About these data: all values are estimated by a machine-learned model of the named method and are neither calculated nor measured. Some random noise has been added.

At the estimated hybrid DFT (HSE06) level, the binding energy of the complex (energy released on pairing) for neutral pair from neutral constituents for the Si_{O}–Ru_{Hf} complex in monoclinic HfO2 (No. 14) is 3.5 eV.
The E$_{bind}$ (neutral defects, > 0 is attractive) obtained with estimated hybrid DFT (HSE06) for an oxygen-site vacancy neighboring a palladium dopant on a tin site in α-SnO (No. 129) is 1.9 eV.
For the pair binding energy (neutral defects, positive if bound) of a defect pair of F incorporated on the O sublattice and Sb incorporated on the O sublattice (FO–SbO) in rutile tin dioxide (P4<sub>2</sub>/mnm), estimated hybrid DFT (HSE06) yields 0.90 eV.
Modelling Y on Zn's site next to interstitial Cl in zinc-blende ZnSe (F-43m) with estimated hybrid DFT (HSE06), one finds that the binding energy (positive if they attract) (between neutral defects) is 2.9 eV.
The estimated hybrid DFT (HSE06) number for the complex binding energy for neutral defects (positive means attraction) of substitutional W on the Ti site adjacent to the Hf interstitial in anatase (titanium dioxide) is 1.78 eV.
Estimated hybrid DFT (HSE06) puts the pairing energy (neutral defects, positive means attraction) for a scandium atom occupying a germanium lattice site neighboring an iron interstitial defect in rutile germanium oxide (P42/mnm) at about 3.4 eV.
Density functional theory with estimated hybrid DFT (HSE06) puts the pairwise binding energy for Fe substituting for W with Sc at a site normally held by W as its nearest neighbour in ML WSe2 (remark: all defects neutral) at 0.73 eV.
Evaluating the pairing energy (energy cost of separating the pair) for neutral defects for P on Sn's site next to Te on O's site in rutile SnO2 (P42/mnm) with estimated hybrid DFT (HSE06) gives 2.0 eV.
The E$_{bind}$ (> 0 is attractive) for neutral pair from neutral constituents obtained with estimated hybrid DFT (HSE06) for O-site Te next to a H interstitial in cubic Sc$_{2}$O$_{3}$ (#206) is about -0.3 eV.
Estimated hybrid DFT (HSE06) predicts the binding energy (energy released on pairing) for neutral defects for Bi on As's site next to C on As's site in cubic BAs (F-43m) to be 0.42 eV.
The estimated hybrid DFT (HSE06) result for the pairing energy (positive = bound) for neutral pair from neutral constituents of interstitial molybdenum adjacent to a substitutional silicon impurity at the oxygen site (Moᵢ–Si_O) in rutile germanium oxide is 2.9 eV.
When the complex formed by Be substituting for Ti and Zr substituting for Ti in rutile (TiO$_2$) is treated with estimated hybrid DFT (HSE06), the binding energy (positive if they attract) (between neutral defects) is 0.4 eV.
Based on estimated hybrid DFT (HSE06), the binding energy of the complex (energy cost of separating the pair) for neutral pair from neutral constituents for C on O's site next to interstitial Li in rutile GeO2 (P42/mnm) is estimated at about 1.9 eV.
